Estimated by a model fitted to DFT

Compound, Method, Remark, Separation work [J/m^2]
BaSe(100) covered by Mg2Si(110), ML-estimated r2SCAN+rVV10, -, 0.48
Pd4Se(001) covered by Cr(100), ML-estimated r2SCAN+rVV10, -, 4.01
K2SO4(100) covered by Ag(111), ML-estimated r2SCAN+rVV10, this method failed a lab check: work of separation, 0.25
Pm-3n V3Sn(100) on Pm-3m SrTl(100), ML-estimated r2SCAN+rVV10, -, 2.09
Ag2BaGeS4(110) covered by Au(110), ML-estimated r2SCAN+rVV10, this method failed a lab check: work of separation, 1.37
PdCu3(110) covered by CaTi2O4(001), ML-estimated r2SCAN+rVV10, -, 1.72
BaNiF6(11-20) covered by RuAl(110), ML-estimated r2SCAN+rVV10, this method failed a lab check: work of separation, 2.22
BaMg2Bi2(0001) covered by Ru(10-10), ML-estimated r2SCAN+rVV10, this method failed a lab check: work of separation, 2.49